Estimated by a model fitted to DFT

[ML-estimated HSE06] ZnO (zinc oxide), defect pair of Be incorporated on the Zn sublattice and H in an interstitial position: Eb ((Be_Zn–H_i)^{•} formed from Be_Zn^{×} + H_i^{•}, energy cost of separating the pair) = 0.42 eV
[surrogate HSE06] AlN (aluminum nitride), defect pair of As incorporated on the Al sublattice and Zn incorporated on the Al sublattice (remark: shallow levels aren't counted): charge-state transition level (+/-) referenced to the VBM = 3.66 eV
[ML-estimated HSE06] 4H-silicon carbide (space group #186), defect pair of a vacancy on the C sublattice and Ni in an interstitial position (remark: shallow levels aren't counted): charge-state transition level (-/2-) referenced to the VBM = 2.8 eV
[ML-predicted HSE06] rutile GeO2 (space group P42/mnm), F on O's site next to interstitial N (remark: shallow levels aren't counted): charge-state transition level (+/0) under the CBM = 1.91 eV
[ML-HSE06] zinc-blende GaAs (space group F-43m), As on Ga's site next to In on Ga's site (remark: shallow levels aren't counted): charge-state transition level (+/0) under the CBM = 0.54 eV
[estimated HSE06] alpha-alumina, defect pair of Cl incorporated on the O sublattice and C in an interstitial position (remark: shallow levels aren't counted): charge-state transition level (2+/+) referenced to the VBM = 3.43 eV
[ML-HSE06] hexagonal lanthanum oxide, defect pair of C incorporated on the La sublattice and F incorporated on the O sublattice (remark: shallow levels aren't counted): charge-state transition level (3+/2+) under the CBM = 4.78 eV
[estimated HSE06] monoclinic ZrO2 (space group P21/c), interstitial C next to interstitial F: Eb ((C_i–F_i)^{×} formed from C_i^{•} + F_i′, energy cost of separating the pair) = 0.75 eV